Surrogate-model predictions for possibly hypothetical materials (not simulated directly):

Task: estimate the ML-r²SCAN result for the (01-12) surface plane of Sc4In2O9 (space group P-3c1).
Answer: Ead of O using r²SCAN 2.4 eV

Q: What does ML-r2SCAN+rVV10 give for Cs2SnBi4 (space group Pnma)?
A: The isotropic average of the lattice thermal conductivity tensor at 300 K without isotopic disorder (phonon Boltzmann equation, r2SCAN meta-GGA) is 0.4 W/(m K).

Task: estimate the ML-HSE06, on the structure from r2SCAN result for BaAs2O6 (space group P-31m).
Answer: optical dielectric constant ε∞ calculated with HSE06 3.2

Q: What does ML-r2SCAN+rVV10 with HSE06 band edges give for trigonal BaMg2Sb2(0001) covered by orthorhombic VB(111) (remark: this method failed a lab check)?
A: The n-SBH is 0.3 eV.

Q: What does ML-r²SCAN give for Cs7K16NaO4 (space group I-4m2)?
A: The intraband plasma energy at the r2SCAN level is 2.2 eV.

Q: What does ML-r²SCAN give for ZnS2O7 (space group P21/c)?
A: The average electron effective mass is 0.6 mₑ.

Task: estimate the ML-HSE result for FePtIr4Ga2 (space group P4/mmm).
Answer: estimated E_gap 0.0 eV

Task: estimate the ML-r2SCAN+rVV10 with HSE06 band edges result for Fm-3m SrSe(100) on Cmcm SnSe(010).
Answer: valence-band edge of SrSe above that of SnSe -1.0 eV

Task: estimate the ML-GW (G0W0 from r2SCAN) result for Mg6GeO8 (space group Fm-3m).
Answer: estimated E_gap 7.6 eV

Task: estimate the ML-r2SCAN+rVV10 result for cubic ScPdSb(110) with a monoclinic As2Se3(010) overlayer (remark: this method failed a lab check).
Answer: work per unit area to separate the interface into two free surfaces 1.0 J m-2

Task: estimate the ML model of the study of a defect (r2SCAN, against HSE06's band edges) result for interstitial Mg in Na8Ti5O14 (space group R-3c) (remark: further charges may be stable).
Answer: defect formation energy E_f (EF at midgap, most favorable chemical potentials) -1.3 eV

Q: What does ML-r2SCAN+rVV10 with HSE06 band edges give for Fm-3m K2PdCl6(111) on P-4m2 CdZnTe2(100) [zincblende (110)]?
A: The valence-band edge of K2PdCl6 above that of CdZnTe2 is -2.0 eV.